{"compound": "Ga4SnSb2S", "space_group": "I-42m", "method": "ML-r2SCAN+rVV10", "electron effective mass in the ab plane [m_e]": 0.06}